These calculated values have been blurred a little, so none is exact

m-HfO2, substitutional Mg impurity at the Hf site by approximate HSE06 (remark: the host may rearrange around Mg_Hf(+2); the host may rearrange around Mg_Hf(+1)) => transition level above valence band (+2/+1) 0.24 eV